These calculated values have been blurred a little, so none is exact

With approximate r2SCAN, we obtain for the Ta interstitial in the +5 charge state in monoclinic HfO2 a migration energy (along [1 0 1]) of 2.15 eV.

With approximate r2SCAN, we obtain for S(i) [0] in θ-Al2O3 a migration barrier (along [0 1 0]) of 0 eV.

Calculations on Al substituting for Si paired with an O_i interstitial in diamond cubic Si with approximate HSE06 yield a +1/-1 level below the conduction band minimum of 1.21 eV.

With approximate HSE06, we obtain for La occupying one Zr site and a single Sc atom replacing Zr side by side in monoclinic ZrO2 (remark: the host may rearrange around La_Zr–Sc_Zr(0)) a neutral-state association energy of 1 eV.

With approximate DFT-HSE06, we obtain for vanadium (V, which isn't a vacancy) on Si's site next to interstitial C in 4H-SiC (P63mc) an E_bind (positive = bound) for vanadium_{Si}^× + C_{i}^× → (vanadium_{Si}-C_{i})^× of 1.72 eV.

With approximate HSE06, we obtain for the Sc_Hf-Y_Zr pair in HfZrO4 (Pc) (an ordered alloy) a binding energy associated with Sc_Hf(0) + Y_Zr(0) → Sc_Hf–Y_Zr(0) of 0.96 eV.

With approximate HSE06, we obtain for N on Ge's site next to interstitial H in diamond-cubic Ge (Fd-3m) a neutral complex dissociation energy of 2 eV.

Calculations on W replacing an In atom in InGaZnO4 (P2/m) (an ordered alloy) with approximate HSE06 (remark: W_In(+3) may not be converged) yield a E_C − ε(+3/+2) of 1.16 eV.